Al0.4375Ga0.5625As/In0.1875Al0.8125P on GaAs(001)
functional: ML-HSE06 + spin-orbit coupling
remark: this method failed a lab check
conduction-band offset (In0.1875Al0.8125P minus Al0.4375Ga0.5625As): -0.51 eV

In0.4375Ga0.5625As/AlAs0.8125Sb0.1875 on GaAs(001)
functional: ML-HSE06 + spin-orbit coupling
remark: this method failed a lab check
conduction-band offset (AlAs0.8125Sb0.1875 minus In0.4375Ga0.5625As): 0.39 eV

Hg0.125Zn0.4375Cd0.4375S0.4375Te0.5625/Hg0.125Mg0.875Se on InP(001)
functional: ML-HSE06 + spin-orbit coupling
remark: this method failed a lab check
conduction-band offset (Hg0.125Mg0.875Se minus Hg0.125Zn0.4375Cd0.4375S0.4375Te0.5625): 0.28 eV

In0.25Ga0.75As0.1875Sb0.8125/Al0.75Ga0.25As on InAs(001)
functional: ML-HSE06 + spin-orbit coupling
remark: this method failed a lab check
conduction-band offset (Al0.75Ga0.25As minus In0.25Ga0.75As0.1875Sb0.8125): 0.16 eV

Hg0.625Cd0.375Se/InAs on ZnTe(001)
functional: ML-HSE06 + spin-orbit coupling
remark: this method failed a lab check
conduction-band offset (InAs minus Hg0.625Cd0.375Se): 0.33 eV

MgS/Zn0.4375Cd0.3125Mg0.25Se0.5625Te0.4375 on InP(001)
functional: ML-HSE06 + spin-orbit coupling
remark: this method failed a lab check
conduction-band offset (Zn0.4375Cd0.3125Mg0.25Se0.5625Te0.4375 minus MgS): -0.60 eV

In0.5Ga0.5As0.9375Sb0.0625/In0.5625Al0.4375As on InP(001)
functional: ML-HSE06 + spin-orbit coupling
remark: this method failed a lab check
conduction-band offset (In0.5625Al0.4375As minus In0.5Ga0.5As0.9375Sb0.0625): 0.44 eV

Al0.125Ga0.875As0.5Sb0.5/Al0.5625Ga0.4375As on In0.3125Ga0.6875As(001)
functional: ML-HSE06 + spin-orbit coupling
remark: this method failed a lab check
conduction-band offset (Al0.5625Ga0.4375As minus Al0.125Ga0.875As0.5Sb0.5): 0.10 eV